Learned estimates of DFT results for possibly hypothetical materials (not simulated directly)

[ML-HSE06] SrCa2CrCl8 (Pmmm): estimated VBM–CBM gap = 3.56 eV
[ML-HSE06] LiCdGaBr6 (P312): estimated VBM–CBM gap = 3.47 eV